Values estimated by a neural network for real and hypothetical materials:

Q: What does ML-BEEF-vdW give for Sc3PtFe4Co2Mg2 (Cm, monoclinic)?
A: The min(E_non-FM) − E_FM is 6 meV per magnetic atom.

Task: estimate the ML-HSE06 result for BaCo4Te8 (R-3m).
Answer: min(E_non-FM) − E_FM -1 meV per magnetic atom

Task: estimate the ML-r2SCAN result for BiCo2O6 (P4_2/mnm, tetragonal).
Answer: min(E_non-FM) − E_FM 9 meV per magnetic atom

Q: What does ML-r2SCAN give for CoGdN (Cm, monoclinic)?
A: The min(E_non-FM) − E_FM is -34 meV per magnetic atom.